Estimates from a network trained on simulations for possibly hypothetical materials

Calculations on ErAu2 on BP(110) with ML-DFT (r2SCAN) yield an energy per unit interface area of 1.5 J m⁻².

With ML-DFT (r2SCAN), we obtain for Mg on 3C-SiC(001) an energy per unit interface area of 1.7 J m⁻².

Calculations on c-BN(110) with a ScSn2 overlayer with ML-DFT (r2SCAN) yield an energy per unit interface area of 2.7 J m⁻².

With ML-DFT (r2SCAN), we obtain for CdZnTe2(001) with a vanadium digermanide overlayer an energy per unit interface area of 1.1 J m⁻².